crystal	theory	Ec − EF at the interface [eV]
interface between scandium trialuminide (111) and lithium niobate (112̄0) (lithium niobate structure)	ML-r2SCAN+rVV10 with HSE06 band edges	0.63
interface between hafnium(0001) and tantalum pentoxide (110) (B-type pentoxide structure)	ML-r2SCAN+rVV10 with HSE06 band edges	0.58
interface between palladium(001) and BaO-terminated barium titanate (001) (cubic perovskite structure)	ML-r2SCAN+rVV10 with HSE06 band edges	1.83
interface between palladium(111) and titanium dioxide (001) (brookite structure)	ML-r2SCAN+rVV10 with HSE06 band edges	1.07
interface between gallium(010) and barium oxide (001) (rock salt structure)	ML-r2SCAN+rVV10 with HSE06 band edges	1.33
interface between titanium nitride (001) and calcium carbonate (101̄4) (calcite structure)	ML-r2SCAN+rVV10 with HSE06 band edges	2.23
interface between potassium(110) and lead(II) oxide (001) (litharge structure)	ML-r2SCAN+rVV10 with HSE06 band edges	-0.06
interface between thallium(0001) and magnesium fluoride (110) (rutile structure)	ML-r2SCAN+rVV10 with HSE06 band edges	2.09
interface between tungsten(110) and barium fluoride (110) (fluorite structure)	ML-r2SCAN+rVV10 with HSE06 band edges	2.89
interface between iridium(001) and sodium tantalate (010) (orthorhombic perovskite structure)	ML-r2SCAN+rVV10 with HSE06 band edges	0.88
interface between potassium(110) and tantalum pentoxide (100) (B-type pentoxide structure)	ML-r2SCAN+rVV10 with HSE06 band edges	0.21
interface between palladium(001) and indium tantalate (010) (wolframite structure)	ML-r2SCAN+rVV10 with HSE06 band edges	2.33
interface between platinum(111) and bismuth oxide (1̄01) (bismite structure)	ML-r2SCAN+rVV10 with HSE06 band edges	2.04
In(101) on InTaO4(010) (wolframite structure)	ML-r2SCAN+rVV10 with HSE06 band edges	1.73
interface between magnesium(0001) and Zr-terminated calcium zirconate (010) (orthorhombic perovskite structure)	ML-r2SCAN+rVV10 with HSE06 band edges	1.20
interface between vanadium(110) and sodium tantalate (120) (orthorhombic perovskite structure)	ML-r2SCAN+rVV10 with HSE06 band edges	-0.04